Estimates, from a fitted model

Columns: ML-estimated elastic constant C44 [GPa]; ML-estimated enthalpy of formation from the elements [eV/at.]; ML-estimated thermal conductivity [W/(m K)]; ML-estimated highest optical mode frequency [cm-1]
Fe1 In1 is 44.6 0.02 9.9 241
Bi3 Rb3 Zn2 is 9.7 -0.37 1.09 177
As2 Ba1 O6 is 31.0 -2.0 4.90 797
TeS2 is 19.9 0.00 1.79 376
Bi1 Ta3 is 45.5 -0.01 5.5 215
GdGe2Ir2 is 67 -0.8 15.4 291
Si3 Sr3 Y2 is 32.1 -0.60 2.03 274
Si1 Ti3 is 67 -0.52 11.6 362
Au1 Er1 Ta1 is 56 -0.47 15.1 183
Mo$_3$Sb$_{2.56}$Te$_{4.44}$ is 42.2 -0.26 3.08 282
Be1 Br1 K1 O4 is 14.6 -1.3 1.67 925
C4 Si3 is 177 -0.28 285 969
Ir4 P3 is 66 -0.54 18.5 489
CsKCl2 is 5.3 -2.3 1.38 144
Cl8 K5 Sm1 is 7.1 -2.4 0.94 249
Ga3 O24 P7 Sr2 is 47.0 -2.7 2.53 1230